Machine-learning estimates, not calculations

## Pm-3m HoMg(110) on P4/mmm NbIr(110)
ML-r2SCAN+rVV10 results
W_sep: 3.5 J/m2

## film of cubic Laves phase PrPt2(110) on L12 VRh3(110)
ML-r2SCAN+rVV10 results
W_sep: 4.4 J/m2

## film of A15 Nb3Au(100) on trigonal Ag2F(10-10)
ML-r2SCAN+rVV10 results
W_sep: 3.2 J/m2

## film of tetragonal FePt(001) on C15 ZrW2(111)
ML-r2SCAN+rVV10 results
W_sep: 5.5 J/m2

## Im-3m Cr(111) on Pnma NiSi(001)
ML-r2SCAN+rVV10 results
W_sep: 4 J/m2

## film of rhombohedral Sb2Te3(0001) on tetragonal ZnF2(110)
ML-r2SCAN+rVV10 results
W_sep: 0.3 J/m2

## film of tetragonal Sn(100) on orthorhombic Li2PdO2(011)
ML-r2SCAN+rVV10 results
remark: this method failed a lab check: work of separation
W_sep: 0.6 J/m2

## P63/mmc Cd(10-11) on R-3m LiRhO2(10-14)
ML-r2SCAN+rVV10 results
remark: this method failed a lab check: work of separation
W_sep: 1.6 J/m2

## P42/mnm MgF2(100) on I4/mmm OsAl2(101)
ML-r2SCAN+rVV10 results
W_sep: 1.2 J/m2

## film of AlB2-type YSi2(11-20) on fluorite-type NiSi2(111)
ML-r2SCAN+rVV10 results
W_sep: 1.5 J/m2

## film of tetragonal BaNb7O9(001) on tetragonal MgF2(100)
ML-r2SCAN+rVV10 results
remark: this method failed a lab check: work of separation
W_sep: 0.7 J/m2

## film of tetragonal CsAgO(100) on rhombohedral CaSnF6(01-12)
ML-r2SCAN+rVV10 results
W_sep: 0.8 J/m2